Approximate values: calculated results with some random noise added.

The predicted hole injection barrier for the interface between a-Zr0.9Ta0.1O2.05 and AlGaAs2 (remark: a learned potential made the glass; this method failed its lab check), using approximate r2SCAN with hybrid band edges, is 3.09 eV.
The approximate r2SCAN+rVV10 with HSE06 band edges result for the p-type SBH of an Al(110) contact to 1L MoSSe (Se side down) (remark: this method failed a lab check: a barrier's change between two contacts, against spectra) is 0.8 eV.
Next is TaC(100)/ScPO4(110) (remark: this method failed a lab check: a barrier's change between two metals on one substrate), where approximate r2SCAN+rVV10 with HSE06 band edges puts the p-type SBH at 4.95 eV.
The approximate r2SCAN+rVV10 with HSE06 band edges number for the p-type SBH of ZrNi3(10-10)/Se(10-10) (remark: this method failed a lab check: a barrier's change between two metals on one substrate) is 0.85 eV.
[approximate r2SCAN with HSE06 band edges] The p-type SBH for GaSb(100) covered by Mg (remark: this method failed a lab check: a barrier's change between two contacts on one III–V crystal; this method failed a lab check: a barrier's change between two nitrides or other such compounds on Si or Ge) is about 0.47 eV.
Using approximate r2SCAN with HSE06 band edges, we find that the p-type SBH for W3Re deposited on a-Al2O3 (remark: a learned potential made the glass; doubtful) is about 4.24 eV.
